Estimated by a model fitted to DFT

compound & method & remark & separation work [J/m2] \\
\hline
CrO2(101) (P42/mnm)/VH2(111) (Fm-3m) & estimated r²SCAN+rVV10 & - & 2.4 \\
NdB6(111) (Pm-3m)/FeSn(0001) (P6/mmm) & estimated r²SCAN+rVV10 & - & 2.53 \\
Ta2GaC(0001) (P63/mmc)/NiTe2(0001) (P-3m1) & estimated r²SCAN+rVV10 & - & 2.61 \\
P63/mmc MoSe2(0001) on Pnma CaSnO3(001) & estimated r²SCAN+rVV10 & - & 0.4 \\
SiO2(101) (I-42d)/Na2Te(111) (Fm-3m) & estimated r²SCAN+rVV10 & - & 1.37 \\
CoSi(110) (P213)/VIr3(110) (Pm-3m) & estimated r²SCAN+rVV10 & - & 4.67 \\
Sb2Te(0001) (P-3m1)/CoPt(001) (P4/mmm) & estimated r²SCAN+rVV10 & - & 2.32 \\
I4/mmm ZrH2(101) on P6/mmm BaAg5(10-10) & estimated r²SCAN+rVV10 & - & 1.55 \\
BaTe2(112) (I4/mcm)/Ge(110) (Fd-3m) & estimated r²SCAN+rVV10 & - & 0.98 \\
Fd-3m Ti2C(100) on P63/mmc Lu(0001) & estimated r²SCAN+rVV10 & - & 2.97 \\
P42/mnm IrO2(110) on Fm-3m K2O(110) & estimated r²SCAN+rVV10 & this method failed a lab check: work of separation & 2.08 \\
Cu3TaS4(100) (P-43m)/SrMoO4(001) (I41/a) & estimated r²SCAN+rVV10 & - & 0.75 \\
ZrS(001) (P4/nmm)/AgIn5Se8(001) (P-42m) & estimated r²SCAN+rVV10 & this method failed a lab check: work of separation & 0.44 \\
NbGe2(10-11) (P6222)/ZrS(001) (P4/nmm) & estimated r²SCAN+rVV10 & - & 1.05 \\
Fm-3m TaC(100) on Fd-3m LuIr2(111) & estimated r²SCAN+rVV10 & - & 3.23 \\
FeNi(001) (P4/mmm)/ThS2(001) (Pnma) & estimated r²SCAN+rVV10 & this method failed a lab check: work of separation & 1.99 \\